Surrogate-model predictions

film of Ti(0001) on SiC(110) (F4̄3m) by ML-r2SCAN+rVV10 (remark: this method failed a lab check: work of separation) => ideal work of separation 5 J/m2
Pt3Sn(111) on O-ended PtCoO2(0001) (delafossite structure) by ML-r2SCAN+rVV10 (remark: this method has passed no lab check, and failed one on pairs that react) => ideal work of separation 2.7 J/m2
Cd(0001) on NbSi2(11−21) (C40 structure) by ML-r2SCAN+rVV10 (remark: this method has passed no lab check, and failed one on pairs that react) => ideal work of separation 1.8 J/m2
I4/mmm Ba4Sb2O(001) on Cmc21 Ca3Ti2O7(100) by ML-r2SCAN+rVV10 => ideal work of separation 0.7 J/m2